Estimates from a network trained on simulations for possibly hypothetical materials.

[ML-r²SCAN] Mn3In on amorphous HfO2 (remark: a learned potential made the glass): work of separation W_sep without relaxation = 0.75 J/m²
[ML-r²SCAN] HfSiO4/crystalline Zr3TiC4 interface (remark: a learned potential made the glass): work of separation W_sep without relaxation = 1.47 J/m²
[ML-r²SCAN] HfO2/crystalline TiZr interface, interfacial oxygen 7 nm⁻² (remark: a learned potential made the glass): work of separation W_sep without relaxation = 3.33 J/m²
[ML-r²SCAN] SiO2/PbPt interface (remark: a learned potential made the glass): work of separation W_sep without relaxation = 0.09 J/m²
[ML-r²SCAN] ZrO2/RhNb interface (remark: a learned potential made the glass): work of separation W_sep without relaxation = 3.07 J/m²
[ML-r²SCAN] SiO2/Sc3Os interface (remark: a learned potential made the glass): work of separation W_sep without relaxation = 2.99 J/m²
[ML-r²SCAN] La3Ru on amorphous HfO2 (remark: a learned potential made the glass): work of separation W_sep without relaxation = 2.89 J/m²
[ML-r²SCAN] ZrO2/crystalline TaYN2 interface, interfacial oxygen 4.5 nm⁻² (remark: a learned potential made the glass): work of separation W_sep without relaxation = 4.78 J/m²
[ML-r²SCAN] Cd3Pb on amorphous SiO2 (remark: a learned potential made the glass): work of separation W_sep without relaxation = 0.04 J/m²
[ML-r²SCAN] HfSiO4/Be3Mo interface (remark: a learned potential made the glass): work of separation W_sep without relaxation = 2.27 J/m²
[ML-r²SCAN] HfO2/HfMn interface, interfacial oxygen 2 nm⁻² (remark: a learned potential made the glass): work of separation W_sep without relaxation = 3.72 J/m²
[ML-r²SCAN] HfO2/crystalline Ag3Ta interface (remark: a learned potential made the glass): work of separation W_sep without relaxation = 1.82 J/m²
[ML-r²SCAN] ZrO2/SnTa interface, interfacial oxygen 7 nm⁻² (remark: a learned potential made the glass): work of separation W_sep without relaxation = 2.33 J/m²
[ML-r²SCAN] HfO2/TiIn interface (remark: a learned potential made the glass): work of separation W_sep without relaxation = 1.75 J/m²
[ML-r²SCAN] SiO2/Hf3Lu interface (remark: a learned potential made the glass): work of separation W_sep without relaxation = 3.29 J/m²
[ML-r²SCAN] HfO2/largely disordered CaMo interface, interfacial oxygen 2 nm⁻² (remark: a learned potential made the glass): work of separation W_sep without relaxation = 3.36 J/m²